Estimated by a model fitted to DFT

{"formula": "Cmcm YSi (001) on top of P6/mmm NbB2 (10-11)", "xc": "surrogate r²SCAN+rVV10", "interfacial work of separation [J m-2]": 1.99}
{"formula": "I4/mcm Fe2B(001) on Fm-3m ScAs(100)", "xc": "surrogate r²SCAN+rVV10", "interfacial work of separation [J m-2]": 2.48}
{"formula": "Pnma BaI2 (101) on top of P-1 HfZrO4 (101) [baddeleyite (-101)]", "xc": "surrogate r²SCAN+rVV10", "interfacial work of separation [J m-2]": 0.79}
{"formula": "Pm-3m TmTl (110) on top of R-3 CaSnF6 (01-12)", "xc": "surrogate r²SCAN+rVV10", "remark": "this method failed a lab check: work of separation", "interfacial work of separation [J m-2]": 2.4}
{"formula": "Pmmn Cu3Sn (001) on top of I4/mmm MoSi2 (101)", "xc": "surrogate r²SCAN+rVV10", "interfacial work of separation [J m-2]": 2.59}
{"formula": "Im-3m V (100) on top of P-3m1 TiS2 (0001)", "xc": "surrogate r²SCAN+rVV10", "remark": "this method failed a lab check: work of separation", "interfacial work of separation [J m-2]": 3.33}
{"formula": "P63/mmc Hf2S (10-12) on top of P6/mmm YB2 (10-11)", "xc": "surrogate r²SCAN+rVV10", "interfacial work of separation [J m-2]": 2.72}
{"formula": "Fd-3m PrMg2 (100) on top of P4/nmm TaMoN (001)", "xc": "surrogate r²SCAN+rVV10", "interfacial work of separation [J m-2]": 2}
{"formula": "Fm-3m Al(111) on Immm Ti3B4(001)", "xc": "surrogate r²SCAN+rVV10", "interfacial work of separation [J m-2]": 2.88}
{"formula": "P63/mcm Ti5Si3 (10-10) on top of Pnma TiB (101)", "xc": "surrogate r²SCAN+rVV10", "interfacial work of separation [J m-2]": 4.38}
{"formula": "Pt3Sn (111) bonded to LaInO3 (001) (orthorhombic perovskite type)", "xc": "surrogate r²SCAN+rVV10", "remark": "this method failed a lab check: a work of adhesion's change between two substrates", "interfacial work of separation [J m-2]": 1.56}
{"formula": "Pnma PdGe (101) on top of Pnnm PtGe2 (110)", "xc": "surrogate r²SCAN+rVV10", "interfacial work of separation [J m-2]": 1.76}